Surrogate-model predictions for possibly hypothetical materials:

[ML-r2SCAN with HSE06 band edges] La3In/Ge (001) (remark: this method failed a lab check): Schottky barrier to the valence band = 0.39 eV
[ML-r2SCAN with HSE06 band edges] Hf5Si3/Si (111), with interfacial Ga (remark: this method failed a lab check): Schottky barrier to the valence band = 0.65 eV
[ML-r2SCAN with HSE06 band edges] Ag3Sn/InGaP2 (001) (remark: this method failed a lab check): Schottky barrier to the valence band = 0.72 eV
[ML-r2SCAN with HSE06 band edges] Ta3Au on AlGaN2(0001) (remark: this method failed a lab check): Schottky barrier to the valence band = 3.04 eV